# Estimates from a network trained on simulations for possibly hypothetical materials (not first-principles results)

Calculations on cubic LaOs in Pm-3m, cubic with ML-PBEsol+SOC yield a room-temperature resistivity of 31.0 μΩ-cm.
Calculations on hexagonal Al3BaNi2 in P6/mmm, hexagonal with ML-r2SCAN yield a room-temperature resistivity of 26.5 μΩ-cm.
Calculations on tetragonal Pd4W in I4/m, tetragonal with ML-r2SCAN yield a room-temperature resistivity of 27.3 μΩ-cm.
Calculations on trigonal CIn3 in P-3m1, trigonal with ML-r2SCAN yield a room-temperature resistivity of 14.0 μΩ-cm.
Calculations on tetragonal germanium phosphide in I4mm, tetragonal with ML-r2SCAN yield a room-temperature resistivity of 6.3 μΩ-cm.
Calculations on trigonal Bi2CNTi4 in P-3m1, trigonal with ML-r2SCAN yield a room-temperature resistivity of 28.0 μΩ-cm.
Calculations on Mg5Sc6Ta3Os12Au in R-3m with ML-PBEsol yield a room-temperature resistivity of 16.1 μΩ-cm.
With ML-r2SCAN, we obtain for orthorhombic Sb2Ti3 in Pnma, orthorhombic a room-temperature resistivity of 126 μΩ-cm.
Calculations on monoclinic C3Mn3V2 in C2/m, monoclinic with ML-PBEsol yield a room-temperature resistivity of 70 μΩ-cm.
Calculations on cubic BaPt2Sb in Fm-3m, cubic with ML-r2SCAN yield a room-temperature resistivity of 108 μΩ-cm.
With ML-PBEsol, we obtain for Nb10Ga5B9 in P3m1 a room-temperature resistivity of 28.2 μΩ-cm.
With ML-r2SCAN, we obtain for monoclinic GeIrLa4 in P21/m, monoclinic a room-temperature resistivity of 236 μΩ-cm.
Calculations on Eu in Fm-3m with ML-PBEsol yield a room-temperature resistivity of 25.0 μΩ-cm.
Calculations on monoclinic CaHg2Mg3 in C2/m, monoclinic with ML-PBEsol yield a room-temperature resistivity of 21.2 μΩ-cm.
With ML-PBEsol+SOC, we obtain for Sr3MgZn2BiSb2 in P-6m2 a room-temperature resistivity of 67 μΩ-cm.
Calculations on LaPtIn in P-62m with ML-PBEsol+SOC yield a room-temperature resistivity of 69 μΩ-cm.
Calculations on tetragonal CuIn5Pr in P4/mmm, tetragonal with ML-r2SCAN yield a room-temperature resistivity of 18.1 μΩ-cm.
With ML-r2SCAN, we obtain for monoclinic Al2Au3Cu in C2/m, monoclinic a room-temperature resistivity of 12.4 μΩ-cm.
Calculations on tetragonal Fe2La4Pd5VZn4 in I4/mmm, tetragonal with ML-r2SCAN yield a room-temperature resistivity of 71 μΩ-cm.
Calculations on hexagonal vanadium arsenide in P63/mmc, hexagonal with ML-PBEsol yield a room-temperature resistivity of 56 μΩ-cm.
With ML-r2SCAN, we obtain for YP in Fm-3m a room-temperature resistivity of 27.8 μΩ-cm.
With ML-r2SCAN, we obtain for AlN2Ti3 MAX phase a room-temperature resistivity of 66 μΩ-cm.
Calculations on rhombohedral In3S2Se2 in R-3m, rhombohedral with ML-r2SCAN yield a room-temperature resistivity of 72 μΩ-cm.
Calculations on trigonal MgSn2Y3 in P-3m1, trigonal with ML-PBEsol+SOC yield a room-temperature resistivity of 53 μΩ-cm.